ML estimates:

Formula  Space group  System  Method  Migration barrier [eV]
Mg2Zn2Se3S  P-3m1  interstitial Mg diffusion, ion charge: 2, path: the easiest  ML-HSE06 on a learned potential's paths  0.78
Zr3InC  Pm-3m  V_Zr migration, path: the easiest  ML-r2SCAN on a learned potential's paths  2.01
LiAsTeO6  P-31c  V_O migration, ion charge: -2, path: the easiest  ML-HSE06 on a learned potential's paths  1.11
C20H10O18Sm2  P-1  V_C migration, ion charge: 3, path: the easiest  ML-r2SCAN on a learned potential's paths  1.30